Approximate values from a learned model for possibly hypothetical materials (not calculations)

Al3Ba4Bi7Ca2K3 (No. 5) / ML-r²SCAN / largest thin-film piezoelectric coefficient e31,f 0.218 C/m²
Cs3Co2Br9 (R-3c), at 300 K / ML-r2SCAN+rVV10 / 100 × τ_4ph⁻¹/τ_total⁻¹ for heat-carrying modes 12.2
C12H12CuK2O6 (No. 9) / ML-HSE / estimated Eg (direct) 3.98 eV
Cr5Nb9V6 (No. 55) / ML-GGA-PBEsol / net magnetic moment μ 0.000 μB/atom